YThRuC3 (space group F222, no. 22) by ML-r²SCAN -> imaginary part of the interband dielectric function at 1.25 eV 21.5
Zr9O2N4 (space group P-3c1, no. 165) by ML-r²SCAN -> imaginary part of the interband dielectric function at 1.25 eV 21.3
YTi4O6 (space group Cmcm, no. 63) by ML-r²SCAN -> imaginary part of the interband dielectric function at 1.25 eV 16.7
CaInNiSb3 (space group P-3m1, no. 164) by ML-r2SCAN+rVV10 -> imaginary part of the interband dielectric function at 1.25 eV 25.7
SrNi5Pb2 (space group Immm, no. 71) by ML-r²SCAN -> imaginary part of the interband dielectric function at 1.25 eV 29.4
CaSc3Mo3O5 (space group Imm2, no. 44) by ML-r²SCAN -> imaginary part of the interband dielectric function at 1.25 eV 7.6
Pm2MnAl3 (space group P-3m1) by ML-r²SCAN -> imaginary part of the interband dielectric function at 1.25 eV 30.9
Nb4PtCo (space group Cmmm, no. 65) by ML-r²SCAN -> imaginary part of the interband dielectric function at 1.25 eV 46.8